Machine-learning estimates, not calculations

* P63/mmc Er(0001) on Cmcm YGe(111): ML-predicted r2SCAN+rVV10 W_sep 2.24 J m⁻²
* Pm-3m NiAl(110) on F-43m CuI(100): ML-predicted r2SCAN+rVV10 (remark: this method failed a lab check: work of separation) W_sep 0.76 J m⁻²
* CoAl (110) on a LaScO3 (010) substrate: ML-predicted r2SCAN+rVV10 (remark: this method failed a lab check: a work of adhesion's change between two substrates) W_sep 1.38 J m⁻²
* Ce (001) on a ZnTiO3 (0001) substrate: ML-predicted r2SCAN+rVV10 (remark: this method failed a lab check: a work of adhesion's change between two substrates) W_sep 2.39 J m⁻²
* Pnma Sr2Si(001) on I41/a CaWO4(001): ML-predicted r2SCAN+rVV10 W_sep 0.73 J m⁻²
* Fm-3m Cu(100) on R-3m RbPrSe2(0001): ML-predicted r2SCAN+rVV10 (remark: this method failed a lab check: work of separation) W_sep 0.43 J m⁻²
* Fm-3m PbS (110)/F-43m YPtSb (110): ML-predicted r2SCAN+rVV10 W_sep 1.11 J m⁻²
* P4/mmm BaNb4O6(001) on P4mm PbTiO3(210): ML-predicted r2SCAN+rVV10 (remark: this method failed a lab check: work of separation) W_sep 1.72 J m⁻²